Estimated by a model fitted to DFT

compound & functional & separation work [J m⁻²] \\
\hline
Co (10-11) [P63/mmc] grown on ZrRh3 (100) [Pm-3m] & estimated r2SCAN+rVV10 & 4.2 \\